Surrogate-model predictions for materials that may not exist

When a stack of two ThNBr monolayers is calculated with ML-r2SCAN+rVV10 (remark: this method failed a lab check), the W_sep is 0.368 J/m^2.

We ran ML-r2SCAN+rVV10 on bilayer LaTiSe4 (remark: this method failed a lab check) and found that its W_sep is 0.374 J/m^2.

When a stack of two NaSnPO3F(OH) monolayers is calculated with ML-r2SCAN+rVV10 (remark: this method failed a lab check), the W_sep is 0.565 J/m^2.

We ran ML-r2SCAN+rVV10 on a stack of two AgInI4 monolayers (remark: this method failed a lab check) and found that its W_sep is 0.195 J/m^2.

When a stack of two LiCoTaO3F(OH) monolayers is calculated with ML-r2SCAN+rVV10 (remark: this method failed a lab check), the W_sep is 0.651 J/m^2.

We ran ML-r2SCAN+rVV10 on a stack of two NiS2 monolayers (remark: this method failed a lab check) and found that its W_sep is 0.448 J/m^2.

We ran ML-r2SCAN+rVV10 on bilayer NaAuI4O12 (remark: this method failed a lab check) and found that its W_sep is 0.665 J/m^2.

We ran ML-r2SCAN+rVV10 on bilayer Cd(OH)2 (remark: this method failed a lab check) and found that its W_sep is 0.549 J/m^2.

When a stack of two CaCl2O4 monolayers is calculated with ML-r2SCAN+rVV10 (remark: this method failed a lab check), the W_sep is 0.309 J/m^2.

When a stack of two PbCl2 monolayers is calculated with ML-r2SCAN+rVV10 (remark: this method failed a lab check), the W_sep is 0.254 J/m^2.

We ran ML-r2SCAN+rVV10 on a stack of two PdAsS monolayers (remark: this method failed a lab check) and found that its W_sep is 0.458 J/m^2.

We ran ML-r2SCAN+rVV10 on a stack of two MnSe monolayers (remark: this method failed a lab check) and found that its W_sep is 0.350 J/m^2.

When a stack of two Sb2PS5(SH) monolayers is calculated with ML-r2SCAN+rVV10 (remark: this method failed a lab check), the W_sep is 0.275 J/m^2.

When a stack of two AgCSeO3F3 monolayers is calculated with ML-r2SCAN+rVV10 (remark: this method failed a lab check), the W_sep is 0.191 J/m^2.

We ran ML-r2SCAN+rVV10 on bilayer ZrTeSe (remark: this method failed a lab check) and found that its W_sep is 0.295 J/m^2.

When a stack of two YBr2Se monolayers is calculated with ML-r2SCAN+rVV10 (remark: this method failed a lab check), the W_sep is 0.214 J/m^2.

We ran ML-r2SCAN+rVV10 on a stack of two HfTeSe monolayers (remark: this method failed a lab check) and found that its W_sep is 0.287 J/m^2.

We ran ML-r2SCAN+rVV10 on bilayer Zr5P2S4 (remark: this method failed a lab check) and found that its W_sep is 0.374 J/m^2.

We ran ML-r2SCAN+rVV10 on a stack of two TaPtTe3 monolayers (remark: this method failed a lab check) and found that its W_sep is 0.365 J/m^2.

We ran ML-r2SCAN+rVV10 on a stack of two Ta3Cl8 monolayers (remark: this method failed a lab check) and found that its W_sep is 0.234 J/m^2.

When a stack of two GaSnTe monolayers is calculated with ML-r2SCAN+rVV10 (remark: this method failed a lab check), the W_sep is 0.243 J/m^2.

We ran ML-r2SCAN+rVV10 on a stack of two AuTePd monolayers (remark: this method failed a lab check) and found that its W_sep is 0.626 J/m^2.

We ran ML-r2SCAN+rVV10 on a stack of two TiVS4 monolayers (remark: this method failed a lab check) and found that its W_sep is 0.344 J/m^2.

We ran ML-r2SCAN+rVV10 on a stack of two ZrSnTe monolayers (remark: this method failed a lab check) and found that its W_sep is 0.465 J/m^2.

When a stack of two ThNCl monolayers is calculated with ML-r2SCAN+rVV10 (remark: this method failed a lab check), the W_sep is 0.422 J/m^2.

When bilayer LaHBr2 is calculated with ML-r2SCAN+rVV10 (remark: this method failed a lab check), the W_sep is 0.212 J/m^2.

We ran ML-r2SCAN+rVV10 on bilayer CoI3 (remark: this method failed a lab check) and found that its W_sep is 0.242 J/m^2.

We ran ML-r2SCAN+rVV10 on a stack of two TaS3 monolayers (remark: this method failed a lab check) and found that its W_sep is 0.345 J/m^2.

When a stack of two Zr2PS2 monolayers is calculated with ML-r2SCAN+rVV10 (remark: this method failed a lab check), the W_sep is 0.327 J/m^2.

We ran ML-r2SCAN+rVV10 on a stack of two LuHBr monolayers (remark: this method failed a lab check) and found that its W_sep is 0.233 J/m^2.

We ran ML-r2SCAN+rVV10 on a stack of two NbRuTe4 monolayers (remark: this method failed a lab check) and found that its W_sep is 0.372 J/m^2.

We ran ML-r2SCAN+rVV10 on a stack of two VAgAs2Se6 monolayers (remark: this method failed a lab check) and found that its W_sep is 0.306 J/m^2.